Estimates, from a fitted model

Columns: ML-estimated bandgap [electron volts]; ML-estimated linear thermal expansion coefficient [10⁻⁶ K⁻¹]
Ag1.2Cu0.8GeS3 1.7, 8.4
CsYbCdS3 (Cmcm) 2.7, 17.4
Cs2Rh1.92Ni0.08S9 (R3) 1.4, 20.5
Sr2SO5 5.7, 15.8
BaCeAgSe3 (Pnma) 1.9, 13.4
As4In4SeZn 0.67, 6.1
Ag2Se0.4S0.6 0.60, 19.8
Rb4Cu3Bi9O17 1.9, 15.2
Cr2Se0.2S2.8 0.9, 10.6
Sr1.99Ca0.01NiWO6 3.2, 10.6
Zn2SiAs4 1.3, 9.7
Na2TiLi2Se4 2.2, 22.6
Cd0.95Mn0.05O 2.4, 12.9
BrEu2.55Sr0.45O4 2.4, 12.3
CsAlSn2O6 3.9, 7.0
Tl2GeO3 2.8, 16.3